ML estimates for possibly hypothetical materials (not calculations)

With ML-r²SCAN+rVV10 with HSE06 band edges, we obtain for Cu3Au(111) on BaSO4(100) (baryte structure) an n-SBH of 3.5 eV.
Calculations on ordered HfSe0.5S2.5 (Pm) with ML-r²SCAN+rVV10 (remark: without LO-TO splitting) yield a highest Γ-point phonon frequency of 508 cm^-1.